Surrogate-model predictions

{"compound": "I4/mcm W2B(001) on F-43m BeTe(110)", "method": "ML-predicted r2SCAN+rVV10", "remark": "this method failed a lab check: work of separation", "work per unit area to separate the interface into two free surfaces [J m-2]": 2.35}
{"compound": "film of ZrIr3(111) (Pm-3m) on niobium ditelluride (10-1) (C2/m)", "method": "ML-predicted r2SCAN+rVV10", "work per unit area to separate the interface into two free surfaces [J m-2]": 1.83}